Machine-learning estimates, not calculations

We ran ML-predicted r2SCAN+rVV10 on a film of tin monoxide (001) on indium monosulfide (100) and found that its work of separation is 0.25 J/m². When a film of Y3TaO7(110) on gadolinium vanadate (100) is calculated with ML-predicted r2SCAN+rVV10, the work of separation is 1.61 J/m².